Surrogate-model predictions

Si-I, interstitial Cu next to a vacancy on the Si sublattice; estimated HSE06 (remark: shallow levels aren't counted); 0/-1 level below the conduction band minimum 0.48 eV
hafnon, HfSiO4, Ge_Si-Cu_i pair; surrogate HSE06 (remark: shallow levels aren't counted); transition level below conduction band (-1/-3) 0.57 eV
3C-SiC, Al-on-Si substitution and the F_Si substitutional defect side by side; ML-HSE06 (remark: shallow levels aren't counted); transition level below conduction band (0/-1) 0.06 eV